At the ML-hybrid DFT (HSE06) level, Mn3YBa4O9 [Pm-3n, cubic] shows an estimated band gap of 1.18 eV.
At the ML-r2SCAN+rVV10 level, Zn2OSe [P4/nmm, tetragonal] shows an estimated band gap of 0.74 eV.